- tetragonal AgInS2(110) with a cubic K2Te(110) overlayer: ML-r2SCAN+rVV10 with HSE06 band edges conduction-band offset (K2Te minus AgInS2) 1.26 eV